Surrogate-model predictions

estimated r²SCAN+rVV10 predicts that Pnma LaScO3(100) on Fd-3m Si(100) has an interfacial work of separation of 1.59 J m-2.